Surrogate-model predictions

We ran ML-r2SCAN+rVV10 on fcc Au(100) deposited on rhombohedral PdCoO2(01-15) and found that its work of separation is 2.21 J/m².
We ran ML-r2SCAN+rVV10 on oP10-CrB4(101) deposited on tetragonal Ir3Si(110) and found that its work of separation is 4.91 J/m².
We ran ML-r2SCAN+rVV10 on tetragonal AuI(001) deposited on ferroelectric orthorhombic ZrO2(110) and found that its work of separation is 0.4 J/m².
When orthorhombic Zn2SnO4(010) [spinel (110)] deposited on cubic CsPbBr3(110) is calculated with ML-r2SCAN+rVV10, the work of separation is 0.88 J/m².